compound, space group, functional, optical absorption coefficient for vertical transitions at a wavelength of 589 nm [per μm]
PdThTe₂ (palladium thorium telluride), P3m1, ML-r2SCAN shifted to the HSE06 gap, 9.6
RbPaN₂ (rubidium protactinium nitride), R3̄m, ML-r2SCAN shifted to the HSE06 gap with spin–orbit coupling, 0.0
CrSiTe₃, R3̄, ML-r2SCAN+rVV10 shifted to the HSE06 gap, 20.1
NbOIBr2, Fdd2, ML-r2SCAN+rVV10 shifted to the HSE06 gap, 2.2
RaY₂CuO₅ (radium yttrium copper oxide), Immm, ML-r2SCAN+U shifted to the HSE06 gap, 0.0
Sr3ZrRu2O9, C2, ML-r2SCAN+U shifted to the HSE06 gap, 25.5
ScMnO₃ (scandium manganese oxide), Pnma, ML-r2SCAN+U shifted to the HSE06 gap, 0.1
NpKO₂S, P4mm, ML-r2SCAN shifted to the HSE06 gap with spin–orbit coupling, 0.3
C12H8Br2TiN4, Pnnm, ML-r2SCAN+rVV10 shifted to the HSE06 gap, 0.1
CaBi₂F₈ (calcium bismuth fluoride), C2/m, ML-r2SCAN shifted to the HSE06 gap, 0.0
Cu2P8Te3I2, Pbcm, ML-r2SCAN+rVV10 shifted to the HSE06 gap, 3.4
NpK₂S₂Cl₄, P4₂/m, ML-r2SCAN+rVV10 shifted to the HSE06 gap, 0.0
CaZn2Sb4PbBrCl, P-1, ML-r2SCAN+rVV10 shifted to the HSE06 gap, 17.2
FeScTaO₅ (iron scandium tantalum oxide), P1̄, ML-r2SCAN+U shifted to the HSE06 gap, 0.0
SnKBS₄, P2₁2₁2₁, ML-r2SCAN shifted to the HSE06 gap, 0.0
Cu₃S₂O₆Cl₂, P1̄, ML-r2SCAN shifted to the HSE06 gap, 0.0
AlLiRbCsAs₂, P2₁/c, ML-r2SCAN+rVV10 shifted to the HSE06 gap, 1.0
Ag₂Mn₃Hf₂Sr₅O₁₆, Immm, ML-r2SCAN+U shifted to the HSE06 gap, 0.7
NaH14C16N4O8, P-1, ML-r2SCAN+rVV10 shifted to the HSE06 gap, 0.0
Na₂SnS₂ (sodium tin sulfide), Pbcn, ML-r2SCAN+rVV10 shifted to the HSE06 gap, 0.0
Rb2US4, I4/mmm, ML-r2SCAN+rVV10 shifted to the HSE06 gap, 17.7
Cs₂TeBr₄Cl₂, Ibam, ML-r2SCAN+rVV10 shifted to the HSE06 gap, 0.0
VZnBiCaO₆, P2₁/m, ML-r2SCAN shifted to the HSE06 gap, 0.0
NaSiS₂O₈, P3̄, ML-r2SCAN+U shifted to the HSE06 gap, 0.0